Surrogate-model predictions for materials that may not exist.

With ML-DFT (r2SCAN), we obtain for a crystalline Co3Ru/a-ZrO2 stack, with 4.5 interfacial O atoms per nm² (remark: a learned potential made the glass; this method failed a lab check) an EWF of 5.0 eV.

Calculations on a crystalline Ca3AlN4/a-ZrO2 stack, with 2 interfacial O atoms per nm² with ML-DFT (r2SCAN) (remark: a learned potential made the glass; this method failed a lab check) yield an EWF of 3.6 eV.